Surrogate-model predictions

## wurtzite BeO, single C atom replacing Be directly beside Ge substituting for Be
estimated HSE06 results
charge-conserving binding energy for C_Be(-2) + Ge_Be(-1) → C_Be–Ge_Be(-3): 2.64 eV

## bulk 2H-WS2, Ga_S-Cu_i complex
ML-predicted HSE06 results
remark: shallow levels aren't counted
position of the 0/-1 level above the VBM: 0.76 eV